Estimated by a model fitted to DFT

Calculations on cubic ZrO2(111) covered by Cu(110) with estimated r2SCAN+rVV10 (remark: this method failed a lab check: work of separation) yield a W_sep of 1.1 J m⁻². With estimated r2SCAN+rVV10, we obtain for Nb4AlC3(0001) covered by Pd3Te2(010) a W_sep of 3.4 J m⁻². With estimated r2SCAN+rVV10, we obtain for CoSi2(110) covered by TiRu(111) a W_sep of 4.5 J m⁻². With estimated r2SCAN+rVV10, we obtain for P6222 NbSi2(0001) on Cmc21 BaZnF4(010) (remark: this method failed a lab check: work of separation) a W_sep of 0.8 J m⁻².